Surrogate-model predictions

HfZrO4 in Pc, Na_Zr-Si_Zr pair, an ordered alloy by ML-estimated HSE06 (remark: shallow levels aren't counted) -> -1/-3 level relative to the VBM 1.85 eV
rhombohedral LaAlO3, missing aluminum atom beside titanium at a lanthanum site by ML-estimated HSE06 -> binding energy (positive if they attract) (between neutral defects) 2.92 eV
zinc-blende GaAs in F-43m, first-neighbour pair formed by Li at an interstitial site and an extra Mn atom between lattice sites by surrogate HSE06 -> neutral binding energy 0.22 eV
beta-Ga2O3, nearest-neighbour configuration of In on the Ga sublattice and one C atom in an interstitial position by ML-estimated HSE06 -> energy gain upon In_Ga(0) + C_i(+2) → In_Ga–C_i(+2) -0.04 eV
quartz-type GeO2, single In atom replacing Ge as a nearest neighbour of Sb at a site normally held by Ge by ML-predicted HSE06 (remark: shallow levels aren't counted) -> location of ε(+1/0) above the valence band edge 0.65 eV
fluorite CaF2, Zr in interstitial configuration in the +2 charge state by surrogate r2SCAN -> energy barrier for diffusion (excluding formation) 2.27 eV
monoclinic ZrO2, complex of K at a Zr site and Mg at a Zr site by ML-estimated HSE06 (remark: shallow levels aren't counted) -> energy of the 0/-1 transition below the conduction band bottom 4.15 eV
ZnS in F-43m, Pd migration by the interstitial mechanism, zinc-blende, charge +1 by ML-HSE06 -> activation energy for migration 0.37 eV
zinc-blende SiGe in F-43m, Nb on Si's site next to Sn on Ge's site, an ordered alloy by ML-predicted HSE06 (remark: shallow levels aren't counted) -> +1/0 level, VBM-referenced 0.48 eV
monoclinic HfO2, Ti on Hf's site next to interstitial H by ML-predicted HSE06 (remark: shallow levels aren't counted) -> energy of the 0/-2 transition above the valence band top 4.39 eV
rock-salt MgO, Sc in place of one Mg atom beside As at an O site by estimated HSE06 (remark: shallow levels aren't counted) -> ε(+2/+1) referenced to the valence band edge 1.67 eV
corundum (Al2O3), Sc on the Al sublattice paired with substitutional Be on the Al site at nearest-neighbour distance by ML-HSE06 -> complex binding energy for total charge +1 0.41 eV